Machine-learning estimates, not calculations

| crystal | theory | remark | work of separation [J/m²] |
|---|---|---|---|
| Fm-3m ThN(100) on P63/mmc InSe(0001) | ML-predicted r²SCAN+rVV10 | this method failed a lab check: work of separation | 1.29 |
| cubic MgPd (111) deposited on rutile CoF₂ (100) | ML-predicted r²SCAN+rVV10 | this method failed a lab check: work of separation | 1.41 |
| hexagonal TiSe (101̄0) deposited on cubic Ta₃Al₂C (100) | ML-predicted r²SCAN+rVV10 | - | 2.67 |
| cubic TlBr (110) deposited on cubic CdTe (110) | ML-predicted r²SCAN+rVV10 | - | 0.27 |
| δ-Ni₂Si (001) deposited on rhombohedral InBO₃ (101̄1) | ML-predicted r²SCAN+rVV10 | this method failed a lab check: work of separation | 1.37 |
| cubic NiAl (110) deposited on rhombohedral Al₄C₃ (0001) | ML-predicted r²SCAN+rVV10 | this method failed a lab check: work of separation | 1.27 |
| α-SrUO₄ (011̄2) deposited on rhombohedral TlBiTe₂ (0001) | ML-predicted r²SCAN+rVV10 | - | 0.31 |
| cubic AcH₂ (110) deposited on cubic RhSi (110) | ML-predicted r²SCAN+rVV10 | - | 1.76 |
| Fm-3m Ir(100) on P-4m2 AlGaAs2(100) [zincblende (110)] | ML-predicted r²SCAN+rVV10 | this method failed a lab check: work of separation | 3.69 |
| cubic NbO (100) deposited on defect chalcopyrite ZnAl₂Te₄ (100) | ML-predicted r²SCAN+rVV10 | this method failed a lab check: work of separation | 1.58 |
| Pm-3n V3Sb(110) on I4/mmm NbGa3(112) | ML-predicted r²SCAN+rVV10 | - | 4.2 |
| Im-3m W(110) on I41/a BaMoO4(001) | ML-predicted r²SCAN+rVV10 | this method failed a lab check: work of separation | 1.4 |
| trigonal ZrTe₂ (0001) deposited on hexagonal MoSe₂ (0001) | ML-predicted r²SCAN+rVV10 | this method failed a lab check: work of separation | 0.3 |
| cubic YZn (100) deposited on α-Ti₂Se (100) | ML-predicted r²SCAN+rVV10 | - | 2.93 |
| P63/mmc NiSb(10-10) on Im-3m W(110) | ML-predicted r²SCAN+rVV10 | - | 2.7 |
| C15 YRh₂ (110) deposited on fcc Au (111) | ML-predicted r²SCAN+rVV10 | - | 3.28 |
| orthorhombic CaAg (111) deposited on cubic PdCu₃ (100) | ML-predicted r²SCAN+rVV10 | - | 2.48 |
| tetragonal Ni₃P (100) deposited on rhombohedral Zr₃O (112̄3) | ML-predicted r²SCAN+rVV10 | - | 4.03 |
| tetragonal WB (001) deposited on cubic ScS (100) | ML-predicted r²SCAN+rVV10 | - | 2.12 |
| rock-salt HoS (100) deposited on cubic Ti₂C (100) | ML-predicted r²SCAN+rVV10 | - | 1.8 |
| orthorhombic SnS (100) deposited on cubic ScAuSn (110) | ML-predicted r²SCAN+rVV10 | - | 1.02 |
| orthorhombic Cu₃Ge (100) deposited on monoclinic NbSb₂ (101̄) | ML-predicted r²SCAN+rVV10 | - | 1.29 |
| tetragonal FePt (100) deposited on C15 ZrW₂ (110) | ML-predicted r²SCAN+rVV10 | - | 5.9 |
| cubic YH₂ (110) deposited on rhombohedral RbSmO₂ (0001) | ML-predicted r²SCAN+rVV10 | this method failed a lab check: work of separation | 0.24 |
| Pnma Ru2Si(001) on Fd-3m LaPt2(110) | ML-predicted r²SCAN+rVV10 | - | 3.65 |
| CsCl-type SmRh (110) deposited on cubic antiperovskite Ca₃PN (100) | ML-predicted r²SCAN+rVV10 | this method failed a lab check: work of separation | 1.53 |
| CsCl-type NdCd (110) deposited on stannite Cu₂CdSnTe₄ (101) | ML-predicted r²SCAN+rVV10 | this method failed a lab check: work of separation | 1.7 |
| rhombohedral SrCN₂ (011̄2) deposited on orthorhombic Bi₂SiO₅ (110) | ML-predicted r²SCAN+rVV10 | - | 1.15 |
| antifluorite Mg₂Si (111) deposited on hexagonal InN (0001)B | ML-predicted r²SCAN+rVV10 | - | 1.93 |
| orthorhombic YGe₃ (021) deposited on fcc Ag (110) | ML-predicted r²SCAN+rVV10 | - | 1.75 |
| monoclinic Ta₂Te₃ (201̄) deposited on orthorhombic HfSi₂ (010) | ML-predicted r²SCAN+rVV10 | - | 1.31 |
| hexagonal Tb (0001) deposited on hcp Os (0001) | ML-predicted r²SCAN+rVV10 | - | 4.18 |